Estimated by a model fitted to DFT

Crystal  Case  Functional  Migration barrier [eV]
rhombohedral AlLaO3  Fe_i migration, q=+2  ML-estimated r2SCAN  1.85
GaN  Zr_i migration, q=+4  ML-estimated HSE06  1.75
corundum Al2O3  Cr_i migration, q=+2  ML-estimated r2SCAN  3.87
Ge  Cr_i migration, q=+3  ML-r2SCAN  1